junction between YLuO3 and KNbO3, strained to Ba0.5Ca0.5Hf0.5Ti0.5O3 (001) by an ML model of a dielectric-dependent hybrid + SOC (remark: this method failed a lab check) -> electron barrier from the first layer into the second -3.70 eV
junction between β-Al0.75In0.25GaO3 and β-Al0.75In0.5Ga0.75O3, strained to β-Ga2O3 (010) by an ML model of a dielectric-dependent hybrid + SOC (remark: this method failed a lab check) -> electron barrier from the first layer into the second -0.56 eV
junction between β-(Al0.75In0.25)2O3 and β-Al1.25In0.25Ga0.5O3, strained to β-Ga2O3 (001) by an ML model of a dielectric-dependent hybrid + SOC (remark: this method failed a lab check) -> electron barrier from the first layer into the second -0.15 eV
junction between LaAl0.75Sc0.25O3 and PbZr0.25Ge0.75O3, strained to SrTi0.25Ge0.75O3 (001) by an ML model of a dielectric-dependent hybrid + SOC (remark: this method failed a lab check) -> electron barrier from the first layer into the second -1.93 eV
junction between β-Al0.5In0.5GaO3 and β-(Al0.75Ga0.25)2O3, strained to β-Ga2O3 (−201) by an ML model of a dielectric-dependent hybrid + SOC (remark: this method failed a lab check) -> electron barrier from the first layer into the second 1.11 eV
junction between β-Ga2O3 and β-(Al0.625Ga0.375)2O3, strained to β-Al0.25In0.25Ga1.5O3 (−201) by an ML model of a dielectric-dependent hybrid + SOC (remark: this method failed a lab check) -> electron barrier from the first layer into the second 1.00 eV
junction between K0.5Ag0.5TaO3 and Ba0.5Sr0.5GeO3, strained to BiScO3 (001) by an ML model of a dielectric-dependent hybrid + SOC (remark: this method failed a lab check) -> electron barrier from the first layer into the second -1.91 eV
LaGaO3/Ca0.5Pb0.5Hf0.25Ge0.75O3 on KTa0.25Nb0.75O3(001) by an ML model of a dielectric-dependent hybrid + SOC (remark: this method failed a lab check) -> electron barrier from the first layer into the second -1.06 eV